# A fitted model's guesses for materials that may not exist (not simulated directly)

ML-r²SCAN run on Ba5MgMn11BeP12 [P1, no. 1] finished: bulk elastic modulus = 55 GPa
ML-TASK run on Sc2SnS [R-3m, no. 166] finished: predicted band gap = 0.00 eV
ML-r²SCAN run on Sr6Ca10Zn2Ag [C2/m] finished: ωp = 2.19 eV
ML-r²SCAN run on PtHfO4 [Cmmm], (201) surface finished: valence band maximum below the vacuum level = 6.13 eV